Learned estimates of DFT results for known or invented materials (not simulated directly):

Within ML-r2SCAN+rVV10, melt-quenched amorphous SiBaBOxNy (Si:Ba:B = 57:25:18, O:N = 86:14) (remark: a learned potential made the glass) is found to have a mass per unit volume of 3.35 g/cm³.
Within ML-r2SCAN+rVV10, melt-quenched amorphous Al0.03As0.46Se0.51 (remark: a learned potential made the glass) is found to have a mass per unit volume of 4.40 g/cm³.
melt-quenched amorphous Ge0.62Se0.38 was studied in ML-r2SCAN+rVV10 (remark: a learned potential made the glass), where its mass per unit volume equals 4.90 g/cm³.
a-W0.68Pd0.24Co0.08 was studied in ML-r2SCAN meta-GGA (remark: a learned potential made the glass), where its mass per unit volume equals 16.33 g/cm³.
melt-quenched amorphous HfAlOxNy (Hf:Al = 81:19, O:N = 83:17) was studied in ML-r2SCAN+rVV10 (remark: a learned potential made the glass), where its mass per unit volume equals 8.80 g/cm³.
Within ML-r2SCAN+rVV10, amorphous Ga32Ge9Se51Ba8 (remark: a learned potential made the glass) is found to have a mass per unit volume of 4.89 g/cm³.
melt-quenched amorphous Si0.81B0.13Ge0.06O1.935 was studied in ML-r2SCAN+rVV10 (remark: a learned potential made the glass), where its mass per unit volume equals 2.25 g/cm³.
amorphous Ni81B11Si8 was studied in ML-r2SCAN meta-GGA (remark: a learned potential made the glass), where its mass per unit volume equals 8.33 g/cm³.
melt-quenched amorphous Ta0.39Zr0.31Bi0.3O2.045 was studied in ML-r2SCAN+rVV10 (remark: a learned potential made the glass), where its mass per unit volume equals 7.49 g/cm³.
amorphous Al79La16Hf5 oxide was studied in ML-r2SCAN+rVV10 (remark: a learned potential made the glass), where its mass per unit volume equals 4.21 g/cm³.
melt-quenched amorphous B0.65Sn0.29Mg0.06O1.615 was studied in ML-r2SCAN+rVV10 (remark: a learned potential made the glass), where its mass per unit volume equals 3.68 g/cm³.
Within ML-r2SCAN+rVV10, amorphous Si67Cu33 oxynitride with 34% N (remark: a learned potential made the glass) is found to have a mass per unit volume of 3.25 g/cm³.
Within ML-r2SCAN+rVV10, amorphous Bi53Ta33Pb14 oxide (remark: a learned potential made the glass) is found to have a mass per unit volume of 8.40 g/cm³.
Within ML-r2SCAN+rVV10, melt-quenched amorphous Nb0.48Ga0.11Se0.16S0.25 (remark: a learned potential made the glass) is found to have a mass per unit volume of 6.32 g/cm³.
melt-quenched amorphous AlOxNy (O:N = 41:59) was studied in ML-r2SCAN+rVV10 (remark: a learned potential made the glass), where its mass per unit volume equals 3.07 g/cm³.
Within ML-r2SCAN+rVV10, melt-quenched amorphous Zn0.69Pb0.31O (remark: a learned potential made the glass) is found to have a mass per unit volume of 6.83 g/cm³.